Machine-learning estimates for known or invented materials (not simulated directly):

melt-quenched amorphous Al–Mg–Y–O (33.1 at.% Al, 6.6 at.% Mg, 1.7 at.% Y and 58.7 at.% O) was studied in ML-r2SCAN+rVV10 (remark: a learned potential made the glass), where its formation energy equals -3.22 eV/atom.

Within ML-r2SCAN+rVV10, melt-quenched amorphous SiBN:H (47 at.% Si, 13 at.% B, 13 at.% N and 27 at.% H, ρ = 2.081 g/cm³) (remark: a learned potential made the glass) is found to have a formation energy of -0.08 eV/atom.

melt-quenched amorphous Si–Ta–O (20.5 at.% Si, 11 at.% Ta and 68.5 at.% O) was studied in ML-r2SCAN+rVV10 (remark: a learned potential made the glass), where its formation energy equals -2.97 eV/atom.

Within ML-r2SCAN+rVV10, melt-quenched amorphous Ge–Si–O–N (32.5 at.% Ge, 3.6 at.% Si, 47.3 at.% O and 16.6 at.% N) (remark: a learned potential made the glass) is found to have a formation energy of -1.41 eV/atom.

Within ML-r2SCAN+rVV10, melt-quenched amorphous GeSeS (atomic ratio Ge:Se:S = 27:64:9) (remark: a learned potential made the glass) is found to have a formation energy of -0.16 eV/atom.

Within ML-r2SCAN+rVV10, amorphous La58Si20Hf12Ta10 oxide (remark: a learned potential made the glass) is found to have a formation energy of -3.57 eV/atom.

Within ML-r2SCAN, a-CoZrB (atomic ratio Co:Zr:B = 50:35:15) (remark: a learned potential made the glass) is found to have a formation energy of -0.16 eV/atom.

amorphous Zn50Si37Ti13 oxide was studied in ML-r2SCAN+rVV10 (remark: a learned potential made the glass), where its formation energy equals -2.45 eV/atom.